# Estimates from a network trained on simulations for real and hypothetical materials (not calculations)

Crystal  Space group  Case  Functional  Remark  Result
PtSn4  P3121  (01-12) surface  ML-r2SCAN  -  work function φ 4.32 eV
amorphous S61Nb19Fe20 at 2.448 g/cm³  -  -  ML-r2SCAN+rVV10  a learned potential made the glass  Young's modulus E 69 GPa